## monoclinic Mo$_3$EuBaKO$_{12}$ (C2)
ML-r²SCAN+U, with HSE06's ε∞ results
static dielectric constant: 10

## monoclinic ordered CaTe$_{0.25}$Se$_{0.75}$ (P2/c)
ML-r²SCAN and r²SCAN+rVV10 results
static dielectric constant: 11

## tetragonal ZrCa$_{14}$Sr$_7$Te$_7$O$_{44}$ (I$\bar{4}$)
ML-HSE06 hybrid DFT results
static dielectric constant: 17

## monoclinic PdBiKO$_3$ (C2/m)
ML-HSE06 hybrid DFT results
static dielectric constant: 12

## trigonal ScCu$_2$CoO$_4$ (P$\bar{3}$m1)
ML-r2SCAN meta-GGA results
static dielectric constant: 12

## CaSeO4 (I41/amd)
ML-r2SCAN meta-GGA results
static dielectric constant: 7

## orthorhombic Ga$_2$CuAsSe$_2$ (Cmc2$_1$)
ML-HSEsol results
static dielectric constant: 12

## orthorhombic Y$_2$SrS$_4$ (Pnma)
ML-r2SCAN meta-GGA results
static dielectric constant: 15